Estimated by a model fitted to DFT

α-Al2O3, Be on Al's site next to Be on Al's site | estimated HSE06 (remark: shallow levels aren't counted) | position of the -1/-2 level above the VBM: 2.05 eV
tetragonal SrTiO3 (I4/mcm), Ga atom occupying a Sr site next to Mn in place of one Ti atom | ML-predicted HSE06 (remark: shallow levels aren't counted) | transition level above valence band (-1/-2): 3.26 eV
silicon, Cl_Si-Ga_Si complex | estimated HSE06 (remark: shallow levels aren't counted) | ε(+2/+1) above the valence band maximum: 0.65 eV
germanium, nearest-neighbour pair of one Cr atom in an interstitial position and an interstitial H atom | ML-estimated HSE06 (remark: shallow levels aren't counted) | transition level above valence band (+1/0): 0.43 eV
3C-SiC, nearest-neighbour configuration of the C vacancy and Ga occupying one C site | ML-estimated HSE06 (remark: shallow levels aren't counted) | E(+1/0) − E_VBM: 1.96 eV
bulk 2H-MoS2, gallium substituting for sulfur next to niobium substituting for molybdenum | ML-HSE06 (remark: shallow levels aren't counted) | location of ε(+1/0) above the valence band edge: 0.12 eV
CuAu-I ordered InGaAs2 (P-4m2), F on As's site next to W on In's site, an ordered alloy | ML-HSE06 (remark: shallow levels aren't counted) | +3/+2 level, VBM-referenced: 0.19 eV
h-BN (P63/mmc), interstitial Cl next to interstitial vanadium (V, which isn't a vacancy) | estimated hybrid DFT (HSE06) (remark: shallow levels aren't counted) | transition level ε(+1/0) measured from the VBM: 3.6 eV
polar orthorhombic HfO2, nearest-neighbour configuration of the Hf monovacancy and the Mn interstitial | ML-estimated HSE06 (remark: shallow levels aren't counted) | -1/-2 charge-state transition energy above the VBM: 3.26 eV
zinc-blende InP (F-43m), one Ga atom in place of a host In atom adjacent to the O_P substitutional defect | estimated HSE06 (remark: shallow levels aren't counted) | position of the 0/-1 level above the VBM: 1.3 eV
wurtzite ZnO (P63mc), complex of cadmium replacing a zinc atom and sodium substituting for zinc | surrogate HSE06 (remark: shallow levels aren't counted) | thermodynamic 0/-1 level above the valence band: 0.88 eV
InGaZnO4 (P2/m), calcium replacing a gallium atom paired with sodium replacing a zinc atom, an ordered alloy | ML-predicted HSE06 (remark: shallow levels aren't counted) | +1/0 level, VBM-referenced: 0.29 eV
rhombohedral LaAlO3, Y_Al-Ni_i pair | surrogate HSE06 (remark: shallow levels aren't counted) | E(+2/+1) − E_VBM: 2.27 eV
cubic Y2O3 (Ia-3), Fe at an interstitial site and Hf substituting for Y on neighbouring sites | ML-estimated HSE06 (remark: shallow levels aren't counted) | +3/+2 level relative to the VBM: 1.9 eV
alpha-quartz SiO2 (P3221), Ga_Si-Sb_Si pair | ML-predicted HSE06 (remark: shallow levels aren't counted) | ε(+1/0) above the valence band maximum: 0.58 eV
zinc-blende ZnSe, Ti in place of one Zn atom paired with a H interstitial | ML-predicted HSE06 (remark: shallow levels aren't counted) | transition level above valence band (+2/+1): 0.62 eV